A fitted model's guesses:

| crystal | symmetry | case | method | result |
|---|---|---|---|---|
| Sc3MgO | Cmmm | neutral Mg vacancy, Mg-rich | ML-r2SCAN meta-GGA | ΔE_f 1.96 eV |
| Zn4Sb2Te3 | I41/amd | - | ML-r²SCAN+rVV10 | G-modulus 24.5 GPa |
| Sr2BeZnSeO7 | No. 190 | (11-24) surface plane | ML-r2SCAN meta-GGA | ionization energy 5.38 eV |
| MnCu8 | No. 139 | - | ML-r2SCAN meta-GGA | G-modulus 54 GPa |